Calculated results with some random noise added

Compound; Symmetry; System; Theory; Remark; Result
β-Ga2O3; C2/m; oxygen vacancy beside sulfur at an oxygen site; approximate HSE06; -; +2/0 transition level relative to the CBM (downward) 1.21 eV
4H-SiC; P63mc; Si_C-V_C pair; approximate HSE06; Si_C–v_C can rearrange into a lower defect; stabilization energy of the pair in Si_C(0) + v_C(+2) → Si_C–v_C(+2) 0.53 eV
zinc-blende SiGe; F-43m; 1NN complex of the O interstitial with substitutional P on the Ge site, an ordered alloy; approximate HSE06; -; Fermi-level-dependent binding energy at the conduction band's bottom 0.77 eV
alpha-quartz GeO2; -; nearest-neighbour configuration of the V_Ge defect and P occupying one Ge site; approximate HSE06; "the host may rearrange around P_Ge–v_Ge(0); P_Ge–v_Ge can rearrange into a lower defect; v_Ge can rearrange into a lower defect"; binding energy (positive if they attract) (P_Ge(+1) + v_Ge(-1) → P_Ge–v_Ge(0)) 1.96 eV
HfSiO4; I41/amd; empty Hf lattice site with the F_O substitutional defect as its nearest neighbour; approximate HSE06; the host may rearrange around F_O–v_Hf(+1); energy released by the reaction F_O(+1) + v_Hf(0) → F_O–v_Hf(+1) 1.52 eV
zinc-blende AlAs; -; V_As defect next to Be on the Al sublattice; approximate HSE06; the host may rearrange around Be_Al–v_As(-2); binding energy (positive if they attract) (Fermi level at the conduction band's bottom) -0.31 eV
α-quartz SiO2; -; complex of an Al_Si substitution and gallium replacing a silicon atom; approximate HSE06; the host may rearrange around Al_Si–Ga_Si(+1); transition level for +1/0 relative to the VBM -0.11 eV
α-Al2O3; R-3c; nearest-neighbor pair of N on the O site and Hf replacing an Al atom; approximate HSE06; -; energy of the -1/-2 transition above the valence band top 7.93 eV
monoclinic HfO2; P21/c; La-on-Hf substitution in the first coordination shell of Nb substituting for Hf; approximate HSE06; -; +1/0 level relative to the VBM 0.72 eV
rhombohedral LaAlO3; R-3c; N at an O site paired with a vacant Al site; approximate HSE06; -; binding energy of the neutral pair 4.77 eV
wurtzite GaN; P63mc; interstitial F atom next to C substituting for Ga; approximate HSE06; C_Ga–F_i can rearrange into a lower defect; +1/0 thermodynamic level (from VBM) 0.33 eV
cubic Sc2O3; Ia-3; vacancy of O next to a vacancy of O; approximate HSE06; -; association energy for v_O(+2) + v_O(+2) → v_O–v_O(+4) -1.03 eV
MgO; Fm-3m; vacancy of Mg next to interstitial H; approximate HSE06; -; binding energy (positive if they attract) (between neutral defects) 7.36 eV
bulk 2H-MoS2; -; N_S-Nb_Mo pair; approximate HSE06; -; transition level for 0/-1 relative to the VBM 0.85 eV
YOF; R-3m; Pd(i) with charge +2, rhombohedral; approximate r2SCAN; "In r2SCAN the search met a form with two or more host atoms on other elements' sites, 2.6 eV under the path's top; The r2SCAN search in 96 sites also met a path whose top is at only about 2.2 eV"; migration barrier (within the (0 0 1) plane) 3.32 eV
zinc-blende ZnS; -; V_S vacancy paired with the Zn vacancy; approximate HSE06; -; fixed-charge binding energy for v_S(+2) + v_Zn(-2) → v_S–v_Zn(0) 2.23 eV
bixbyite Y2O3; -; complex of a vacant O site and a single H interstitial at nearest-neighbour separation; approximate HSE06; the atom fills the vacancy; Fermi-level-dependent binding energy at mid-gap 1.12 eV
Ge; Fd-3m; interstitial Ta atoms with charge +1, diamond-cubic, unpaired electrons: 2; approximate r2SCAN; -; migration barrier (in all three dimensions) 1.12 eV
monoclinic ZrO2; -; Cl_O-F_O pair; approximate HSE06; -; neutral-state association energy 0.25 eV
2H-AlN; -; Zr substituting for Al as a nearest neighbour of Zr on the Al sublattice; approximate HSE06; -; fixed-charge binding energy (q = +2) -0.37 eV
diamond (C); -; N_C-C_i complex; approximate HSE06; -; binding energy with pair and constituents neutral 5.34 eV
B4 ZnO; -; complex of In in place of one Zn atom and a H_i interstitial; approximate HSE06; -; binding energy for In_Zn(+1) + H_i(+1) → In_Zn–H_i(+2) -0.33 eV
bixbyite In2O3; -; Mg occupying one In site next to Al on the In sublattice; approximate HSE06; "the host may rearrange around Al_In–Mg_In(+1); the host may rearrange around Al_In–Mg_In(+2)"; ε(+2/+1) − E_V 0.51 eV
zinc-blende GaAs; -; Mg occupying one Ga site next to one Ga atom in place of a host As atom; approximate HSE06; -; thermodynamic -1/-2 level above the valence band 1.14 eV
bulk 2H-WSe2; -; titanium at a tungsten site; approximate HSE06; -; ε(-1/-2) referenced to the valence band edge 0.67 eV
zinc-blende GaSb; F-43m; missing Ga atom beside substitutional Zn on the Ga sublattice; approximate HSE06; -; binding energy associated with Zn_Ga(-1) + v_Ga(-3) → Zn_Ga–v_Ga(-4) -0.61 eV
Ni; Fm-3m; interstitial O atoms, fcc; approximate r2SCAN; -; kinetic barrier to long-range diffusion (in all three dimensions) 0.44 eV
diamond cubic Si; Fd-3m; complex of B on the Si sublattice and C occupying one Si site at nearest-neighbour separation; approximate HSE06; -; neutral complex dissociation energy -0.82 eV
crystalline InGaZnO4, with Ga and Zn ordered in rows; -; one Hf atom in place of a host In atom immediately neighbouring the In monovacancy; approximate HSE06; Hf_In–v_In can rearrange into a lower defect; transition level for -1/-2 relative to the VBM 0.9 eV
HfZrO4; Pc; Al at a site normally held by Zr and the Si-on-Hf substitution side by side, an ordered alloy; approximate HSE06; some electrons of Al_Zr–Si_Hf(-2) may be the host's own; stabilization energy of the pair in Al_Zr(-1) + Si_Hf(-1) → Al_Zr–Si_Hf(-2) 0.46 eV
SnO; P4/nmm; interstitial copper diffusion, tetragonal, charge +1; approximate HSE06; -; activation energy for migration (within the (0 0 1) plane) 0.48 eV
GaP; -; Ag_int(+1), zinc-blende; approximate r2SCAN; -; migration barrier (in all three dimensions) 0.17 eV